Estimates for ideal, clean interfaces

## Ag₂SeO₄(001) on a CoCr₂O₄(111) substrate
ML-predicted r2SCAN+rVV10 results
interfacial work of separation: 1.12 J/m²

## Pt₃Te₄(0001) on an YGa₂(0001) substrate
ML-predicted r2SCAN+rVV10 results
interfacial work of separation: 2.69 J/m²

## Fm-3m CsH(110) on I-42d CuInSe2(101)
ML-predicted r2SCAN+rVV10 results
interfacial work of separation: 0.74 J/m²

## NbIr(110) on a ScPt₃(110) substrate
ML-predicted r2SCAN+rVV10 results
interfacial work of separation: 4.96 J/m²

## Pnma SrNbO3(010) on Fd-3m Ge(100)
ML-predicted r2SCAN+rVV10 results
remark: this method failed a lab check: work of separation
interfacial work of separation: 1.81 J/m²

## Ag₂F(101̄0) on a GaAs(110) substrate
ML-predicted r2SCAN+rVV10 results
remark: this method failed a lab check: work of separation
interfacial work of separation: 1.48 J/m²

## P-421c Pd4S(100) on Cmc21 Bi2SiO5(110)
ML-predicted r2SCAN+rVV10 results
remark: this method failed a lab check: work of separation
interfacial work of separation: 1.31 J/m²

## SrGa₄(103) on a Ni(111) substrate
ML-predicted r2SCAN+rVV10 results
interfacial work of separation: 2.85 J/m²